CaHf0.25Ti0.75O3/SrTiO3 on SrZr0.75Sn0.25O3(001) / an ML model of a dielectric-dependent hybrid with spin–orbit coupling (remark: this method failed a lab check) / electron barrier from the first layer into the second -0.20 eV
PbTixGe1−xO3 (x = 0.25)/BiGaO3, strained to PbHfO3 (001) / an ML model of a dielectric-dependent hybrid with spin–orbit coupling (remark: this method failed a lab check) / electron barrier from the first layer into the second 0.48 eV